Surrogate-model predictions for known or invented materials (not calculations).

ZnB9N [R-3m, #166], (0001) surface plane, from the bulk band edges / ML-HSE06 / E_vac − E_VBM: 5.32 eV
GaOsIrTa [F-43m, #216] / ML-r²SCAN+rVV10 / shear modulus G: 69 GPa
NaAuS2O8 [P21/c, #14], (110) surface plane, from the bulk band edges / ML-HSE06 / E_vac − E_VBM: 9.49 eV
Al0.88La0.06Hf0.06Ox glass / ML-r²SCAN+rVV10 (remark: a learned potential made the glass) / formation energy per atom: -3.31 eV per atom
SrCuTe2O6 [C2/c, #15] / ML-r²SCAN+U / estimated bandgap: 2.35 eV
amorphous Ge95N5 at 2.358 g/cm³ / ML-r²SCAN+rVV10 (remark: a learned potential made the glass) / elastic modulus: 96 GPa
PtAlNbO6 [P21212], O vacancy, in the growth that favours it most / ML-r²SCAN+rVV10 with HSE06 band edges (remark: further charges may be stable) / energy of defect formation with the Fermi level at the gap centre: 2.28 eV
C9H11Br3N6Pt [P21/m, #11] / ML-r²SCAN+rVV10 / effective mass of electrons: 3.9 m_e
aluminum lanthanum silicon oxynitride glass (Al0.44La0.29Si0.27O1.446N0.126) / an ML model of a learned potential / specific mass: 3.99 g/cm^3
MgTi4Co5 [P4/mmm] / ML-r²SCAN+rVV10 / bulk modulus B: 140 GPa
double perovskite InBa2SbO6, Si substitutional on Sb / ML-HSE06 (remark: further charges may be stable) / (1+/0) charge transition level above the VBM: 0.93 eV
interface between Bi(0001) and NaCl(110) / ML-r²SCAN+rVV10 with HSE06 band edges / Ec − EF at the interface: 3.11 eV
PbLi6O5 [I4mm, #107] / ML-r²SCAN / static dielectric constant ε0: 13.1
Po3GeO8 [Cmmm, #65], (010) surface plane / ML-r²SCAN / surface energy γ: 0.47 J/m²
BeZnTe2 [R3m, #160] / ML-r²SCAN / estimated bandgap: 2.14 eV
PbGe2Si2O7 [P-1, #2] / ML-HSE06 (remark: without LO-TO splitting) / maximum zone-center phonon frequency (no LO-TO splitting): 1090 1/cm
amorphous Co40Ga36Ge24 oxide / ML-r²SCAN+rVV10 (remark: a learned potential made the glass) / elastic modulus: 92 GPa
Mo12AlLu6GdO48 [C2, #5] / ML-r²SCAN / E_form: -2.68 eV per atom
hafnium germanium oxide glass (Ge/(Hf+Ge) = 0.09) / ML-r²SCAN+rVV10 (remark: a learned potential made the glass) / gravimetric density: 9.05 g/cm^3
ScSbS3 [P21/m, #11] / ML-HSE06 / estimated bandgap: 1.31 eV
amorphous SiO2/HfO2 with a mixed-oxide dipole layer (75% Dy, 25% Po) / ML-r²SCAN (remark: a learned potential made the glass; this method failed a lab check; the HfO2 is largely crystalline) / threshold-voltage change (ΔVTH): -0.684 V
SnAuSc [F-43m, #216], Fe substitutional on Sc / ML-HSE06 (remark: further charges may be stable) / (0/1−) charge transition level above the VBM: 0.00 eV
monolayer Sb2Te3 on Rh(110) / ML-r²SCAN+rVV10 / Wad (unrelaxed): 3.36 J/m²
amorphous Al47S46Sc7 oxynitride with 36% N / ML-r²SCAN (remark: a learned potential made the glass) / formation energy per atom: -2.08 eV per atom
Sn3O5 [P2/m, #10], (31-1) surface plane / ML-r²SCAN+rVV10 / E_vac − E_VBM: 6.06 eV
B2 TiRe(110)/cubic CaSe(100) Schottky contact / ML-r²SCAN+rVV10 with HSE06 band edges (remark: this method failed a lab check) / Ec − EF at the interface: 0.41 eV
Mg7Mn12SbMo4S32 [P21/c] / ML-r²SCAN / hole effective mass: 4.2 m_e
Zn3WN4 [Pmn21], Zn migration by the vacancy mechanism, charge: 2, path: the easiest / ML-r²SCAN on a learned potential's paths / migration barrier: 1.20 eV
amorphous Sb20Ge8Te72 / ML-r²SCAN+rVV10 (remark: a learned potential made the glass) / elastic modulus: 21.0 GPa
C4H12N4O7Zn [P-1, #2] / ML-r²SCAN+rVV10 / shear modulus G: 9.1 GPa
Se0.85Sb0.11Ge0.04 glass / an ML model of a learned potential / specific mass: 4.42 g/cm^3
film of tetragonal HgCdTe2(100) [zincblende (110)] on trigonal BaZnO2(10-10) / ML-r²SCAN+rVV10 with HSE06 band edges / valence band offset ΔEv (positive if lower in the substrate): 1.51 eV